Surrogate-model predictions

Q: What does surrogate r2SCAN+rVV10 give for PtSn (10$\bar{1}$0) (P6$_3$/mmc)/ThNi$_2$ (10$\bar{1}$0) (P6/mmm)?
A: The W$_{sep}$ is 2.94 J/m^2.

Task: estimate the surrogate r2SCAN+rVV10 result for NbAs$_2$ (001) (C2/m)/WB$_2$ (0001) (P6$_3$/mmc).
Answer: W$_{sep}$ 4.22 J/m^2

Task: estimate the surrogate r2SCAN+rVV10 result for Pt (100) (Fm$\bar{3}$m)/NaScO$_2$ (0001) (R$\bar{3}$m) (remark: this method failed a lab check: work of separation).
Answer: W$_{sep}$ 0.86 J/m^2

Task: estimate the surrogate r2SCAN+rVV10 result for HfIr$_3$ (111) (Pm$\bar{3}$m)/BeO (0001)B (P6$_3$mc) (remark: this method failed a lab check: work of separation).
Answer: W$_{sep}$ 2.13 J/m^2

Task: estimate the surrogate r2SCAN+rVV10 result for YSi$_2$ (101) (I4$_1$/amd)/Ni$_2$B (101) (I4/mcm).
Answer: W$_{sep}$ 3.98 J/m^2

Q: What does surrogate r2SCAN+rVV10 give for Pnma Ba3GeO(010) on Fm-3m RbI(100)?
A: The W$_{sep}$ is 0.46 J/m^2.

Task: estimate the surrogate r2SCAN+rVV10 result for Fm-3m PbTe(100) on Pm-3m Mg3NF3(100).
Answer: W$_{sep}$ 0.43 J/m^2

Task: estimate the surrogate r2SCAN+rVV10 result for R-3m RbHoS2(11-20) on Fm-3m RaF2(111).
Answer: W$_{sep}$ 0.79 J/m^2

Task: estimate the surrogate r2SCAN+rVV10 result for CuAl$_2$ (110) (I4/mcm)/CsF (110) (Fm$\bar{3}$m) (remark: this method failed a lab check: work of separation).
Answer: W$_{sep}$ 0.91 J/m^2

Q: What does surrogate r2SCAN+rVV10 give for Mo$_3$B$_2$ (201) (P4/mbm)/CuGaSe$_2$ (101) (I$\bar{4}$2d) (remark: this method failed a lab check: work of separation)?
A: The W$_{sep}$ is 2.01 J/m^2.

Q: What does surrogate r2SCAN+rVV10 give for Pm-3m Ti3AlC(110) on F-43m BP(110) (remark: this method failed a lab check: work of separation)?
A: The W$_{sep}$ is 3.31 J/m^2.

Task: estimate the surrogate r2SCAN+rVV10 result for TaNi$_2$ (112) (I4/mmm)/KZnF$_3$ (100) (Pm$\bar{3}$m) (remark: this method failed a lab check: work of separation).
Answer: W$_{sep}$ 2.25 J/m^2

Task: estimate the surrogate r2SCAN+rVV10 result for Pd (111) (Fm$\bar{3}$m)/LaCuO$_2$ (01$\bar{1}$2) (R$\bar{3}$m) (remark: this method failed a lab check: work of separation).
Answer: W$_{sep}$ 1.47 J/m^2

Task: estimate the surrogate r2SCAN+rVV10 result for W$_2$B (101) (I4/mcm)/In (001) (I4/mmm).
Answer: W$_{sep}$ 2.79 J/m^2

Q: What does surrogate r2SCAN+rVV10 give for Cr (110) (Im$\bar{3}$m)/NiS (02$\bar{2}$1) (R3m)?
A: The W$_{sep}$ is 3.67 J/m^2.

Task: estimate the surrogate r2SCAN+rVV10 result for In (001) (I4/mmm)/LaNi$_2$ (111) (Fd$\bar{3}$m).
Answer: W$_{sep}$ 2.2 J/m^2